Estimates from a network trained on simulations for known or invented materials

Ir3Ga2Sc3Y in P3m1, No. 156 / ML-DFT (r2SCAN) / permittivity at 633 nm (ε1) 4.4
FeMnGe in P-62m, No. 189 / ML-DFT (r2SCAN) / permittivity at 633 nm (ε1) 0.4